Estimates for ideal, clean interfaces

Q: What does estimated r2SCAN+rVV10 give for monoclinic Ni₃Sn₄ (100) on hexagonal Ti₂AlC (0001)?
A: The work of separation (WoS) is 3.83 J/m2.

Q: What does estimated r2SCAN+rVV10 give for cubic LaSn₃ (100) on cubic MgAu (100)?
A: The work of separation (WoS) is 2.15 J/m2.

Q: What does estimated r2SCAN+rVV10 give for tetragonal Sn (100) on cubic ScAs (100)?
A: The work of separation (WoS) is 0.85 J/m2.

Q: What does estimated r2SCAN+rVV10 give for Pb (111) on a TiSi₂ (010) (C54 type) substrate (remark: this method has passed no lab check, and failed one on pairs that react)?
A: The interfacial cleavage energy is 1.26 J/m2.